formula	method	remark	E-modulus [GPa]
melt-quenched amorphous SiAlBOxNy (Si:Al:B = 50:46:4, O:N = 5:95)	ML-r2SCAN+rVV10	a learned potential made the glass	244
melt-quenched amorphous Ge0.14Sb0.11Te0.43S0.32	ML-r2SCAN+rVV10	a learned potential made the glass	19
melt-quenched amorphous Sn0.47Ga0.32Zn0.21O1.63	ML-r2SCAN+rVV10	a learned potential made the glass	122
melt-quenched amorphous Zr0.41N0.47H0.12 (2.816 g/cm3)	ML-r2SCAN+rVV10	a learned potential made the glass	219
melt-quenched amorphous Sn0.69Si0.26W0.05O2.05	ML-r2SCAN+rVV10	a learned potential made the glass	95
melt-quenched amorphous LaMgOxNy (La:Mg = 51:49, O:N = 50:50)	ML-r2SCAN+rVV10	a learned potential made the glass	80
amorphous Si73B19Co8	ML-r2SCAN	a learned potential made the glass; the modulus is about 15% above a fully relaxed glass's	108
melt-quenched amorphous Zr0.44Al0.33Hf0.23O1.835	ML-r2SCAN+rVV10	a learned potential made the glass	146
amorphous Al76N24	ML-r2SCAN	a learned potential made the glass; the modulus is about 15% above a fully relaxed glass's	127
melt-quenched amorphous Pb–Se (40 at.% Pb and 60 at.% Se)	ML-r2SCAN+rVV10	a learned potential made the glass	23
a-Co0.54Al0.35Ni0.11	ML-r2SCAN	a learned potential made the glass; the modulus is about 15% above a fully relaxed glass's	151
amorphous Bi67B33 oxide	ML-r2SCAN+rVV10	a learned potential made the glass	46